Predictions of a model fitted to DFT for known or invented materials (not calculations).

Formula	Method	Remark	Work of separation [J m⁻²]
C2/c Ta2O5(100) on Fd-3m SrPd2(100)	ML-r2SCAN+rVV10	this method failed a lab check	1.61